Neural-network predictions for known or invented materials.

A neutral cobalt vacancy defect (v(Co)) in Co2NbGa3 [P4/mmm] (under cobalt-rich conditions) was studied in ML-r²SCAN, where its change in total magnetic moment equals 1.27 Bohr magnetons. Within ML-r²SCAN, a neutral tantalum vacancy defect (v(Ta)) in Ta5N6 [P63/mcm] (under tantalum-rich conditions) is found to have a change in total magnetic moment of 0.01 Bohr magnetons. Within ML-r²SCAN, a neutral Ba vacancy in BaSeF6 [R-3m] (Ba-rich) is found to have a change in total magnetic moment of 0.13 Bohr magnetons. Within ML-r²SCAN, a neutral selenium vacancy defect (v(Se)) in Mg2SrCdSe4 [I-42m] (under selenium-rich conditions) is found to have a change in total magnetic moment of 0.00 Bohr magnetons. Within ML-r²SCAN, a neutral N vacancy in Ti2N [P-31m] (N-rich) is found to have a change in total magnetic moment of 0.00 Bohr magnetons. A neutral tellurium vacancy defect (v(Te)) in Sc4Ag4Te7Se [P212121] (under tellurium-rich conditions) was studied in ML-r2SCAN+rVV10, where its change in total magnetic moment equals 0.00 Bohr magnetons. A neutral oxygen vacancy defect (v(O)) in C8H16O4 [I4] (under oxygen-rich conditions) was studied in ML-r²SCAN, where its change in total magnetic moment equals -0.01 Bohr magnetons. Within ML-r2SCAN+rVV10, a neutral beryllium vacancy defect (v(Be)) in SrBeTe2 [I-42d] (under beryllium-rich conditions) is found to have a change in total magnetic moment of 0.01 Bohr magnetons. Within ML-r²SCAN, a neutral sulfur vacancy defect (v(S)) in Bi2Sn4S11 [C2/c] (under sulfur-rich conditions) is found to have a change in total magnetic moment of -0.01 Bohr magnetons. A neutral carbon vacancy defect (v(C)) in Zr6C5 [C2/m] (under carbon-rich conditions) was studied in ML-r²SCAN, where its change in total magnetic moment equals 0.00 Bohr magnetons. Within ML-r²SCAN, a neutral ruthenium vacancy defect (v(Ru)) in Sc2RuSn2 [C2/m] (under ruthenium-rich conditions) is found to have a change in total magnetic moment of 0.00 Bohr magnetons. Within ML-r²SCAN, a neutral O vacancy in CaAl4O7 [C2/c] (O-rich) is found to have a change in total magnetic moment of 0.00 Bohr magnetons.